Rough figures, taken from calculations and perturbed at random.

The predicted binding energy (positive if they attract) (between neutral defects) for the (Pt_Si–Se_Si) defect complex in diamond cubic Si (Fd3̄m, cubic), using approximate HSE06, is about 1.54 eV.
The binding energy (positive if they attract) (between neutral defects) that approximate HSE06 assigns to Ti on Zr's site next to Y on Zr's site in monoclinic ZrO2 (P21/c) is about 0.34 eV.
Going by approximate HSE06, the binding energy (positive if they attract) (between neutral defects) for Sb on Si's site next to interstitial F in zinc-blende SiGe (F-43m, an ordered alloy) (remark: F_i can rearrange into a lower defect) should be 2.01 eV.
Next is the (S_O–Sn_Ga) defect complex in β-Ga₂O₃, where approximate HSE06 puts the binding energy (positive if they attract) (between neutral defects) at -0.7 eV.
Q: What is the approximate HSE06 binding energy (positive if they attract) (between neutral defects) for Se on S's site next to a vacancy of S in 2H-MoS2 (P63/mmc)? A: -0.08 eV.
For reference, the approximate HSE06 binding energy (positive if they attract) (between neutral defects) for Al on Ge's site next to P on Ge's site in diamond-cubic Ge (Fd-3m) is about 1.42 eV.
With the approximate HSE06 functional, the binding energy (positive if they attract) (between neutral defects) for F on O's site next to S on O's site in beta-Ga2O3 (C2/m) works out to -0.22 eV.
Here the binding energy (positive if they attract) (between neutral defects) for the (Ca_Hf–In_Hf) defect complex in monoclinic HfO₂ (remark: the host may rearrange around Ca_Hf–In_Hf(0); the host may rearrange around Ca_Hf(0)) is given by approximate HSE06 as about 1.2 eV.
For a system consisting of O on N's site next to a vacancy of Al in wurtzite AlN (P63mc) (remark: v_Al can rearrange into a lower defect), the approximate HSE06 binding energy (positive if they attract) (between neutral defects) is about 5.8 eV.
When the (F_O–Y_Zr) defect complex in monoclinic ZrO₂ is treated with approximate HSE06, the binding energy (positive if they attract) (between neutral defects) is about 4.95 eV.
